ML-DFT-r2SCAN predicts that C1 Fe3 Tb1 (Pm-3m) has an average interband ε₂ between 800 and 2500 nm of 26.9.

ML-DFT-r2SCAN predicts that P4 Ru4 Zr3 (Immm) has an average interband ε₂ between 800 and 2500 nm of 28.7.

ML-DFT-r2SCAN gives Gd1 Pt4 Zn1 (F-43m) an average interband ε₂ between 800 and 2500 nm of 39.1.

ML-DFT-r2SCAN gives Al1 Zn1 (P4/nmm) an average interband ε₂ between 800 and 2500 nm of 51.0.

ML-DFT-r2SCAN predicts that Ni1 Ta3 Ti2 (R-3m) has an average interband ε₂ between 800 and 2500 nm of 58.0.

ML-DFT-r2SCAN gives Cu1 Ti1 Zn2 (P4/mmm) an average interband ε₂ between 800 and 2500 nm of 28.4.

ML-DFT-r2SCAN gives As2 Mg2 Pd3 (C2/m) an average interband ε₂ between 800 and 2500 nm of 30.0.

ML-DFT-r2SCAN predicts that Cr1 Pt1 Ti2 (P4/mmm) has an average interband ε₂ between 800 and 2500 nm of 34.7.

ML-DFT-r2SCAN gives Ca3Ga7B4Ir2Rh5 (P4/mmm) an average interband ε₂ between 800 and 2500 nm of 28.0.

ML-DFT-r2SCAN gives Ag3 Ga1 Pd4 (I4/mmm) an average interband ε₂ between 800 and 2500 nm of 32.4.

ML-DFT-r2SCAN predicts that Y2MnSi4Sn6Pd (P4/mmm) has an average interband ε₂ between 800 and 2500 nm of 55.2.

ML-DFT-r2SCAN gives Ag1 Au1 La1 Mg1 (F-43m) an average interband ε₂ between 800 and 2500 nm of 31.4.

ML-DFT-r2SCAN predicts that Nd1 Pd1 Sb1 (P6_3/mmc) has an average interband ε₂ between 800 and 2500 nm of 14.1.

ML-DFT-r2SCAN predicts that Al3 Se2 Si1 (Fmmm) has an average interband ε₂ between 800 and 2500 nm of 9.3.

ML-DFT-r2SCAN gives Au3 C5 Ru8 Ti6 (P-6m2) an average interband ε₂ between 800 and 2500 nm of 37.9.

ML-DFT-r2SCAN gives CuBi3Ge6 (Cmc21) an average interband ε₂ between 800 and 2500 nm of 46.0.